# Properties predicted by machine learning (not calculations)

[ML-RPBE] (110)-oriented tetragonal Bi1 Ca2 In1 N1 surface (P4/mmm): adsorption energy of S by RPBE = -1.43 eV
[ML-RPBE] CoPtAl2 (Cmmm), (131) surface: adsorption energy of O by RPBE = -0.62 eV
[ML-RPBE] CaV4O10 (Pmm2), (110) surface: adsorption energy of H by RPBE = -0.70 eV
[ML-RPBE] (112)-oriented orthorhombic Fe6 V1 Zn5 surface (Cmmm): adsorption energy of H by RPBE = -0.68 eV
[an ML model of the study of adsorption in HSE06 (starting from r²SCAN's structures)] Cu28Mg3As5 (Cm), (001) surface: adsorption energy of H by HSE06 = -0.02 eV
[ML-RPBE] (100)-oriented cubic Bi1 Co1 Se1 surface (P213): adsorption energy of OH by RPBE = 0.44 eV
[ML-RPBE] Co4SnSb12 (Im-3), (110) surface: adsorption energy of OH by RPBE = 0.12 eV
[ML-r²SCAN] (131)-oriented orthorhombic Co2 Pt3 Sc1 surface (Cmmm): adsorption energy of O by r2SCAN = -0.85 eV
[an ML model of the study of adsorption in HSE06+D4 (starting from r²SCAN's structures)] Co10IrB3 (Fm-3m), (111) surface: adsorption energy of H by HSE06+D4 = -0.85 eV
[ML-RPBE] (101)-oriented orthorhombic Sc2 Si1 Zn3 surface (Fmmm): adsorption energy of H by RPBE = -0.51 eV
[ML-RPBE] (111)-oriented cubic C1 Cr3 Hf3 surface (Fd-3m): adsorption energy of N by RPBE = -2.81 eV
[ML-RPBE] (010)-oriented orthorhombic Ge1 Lu1 Ru1 surface (Pnma): adsorption energy of H by RPBE = -0.80 eV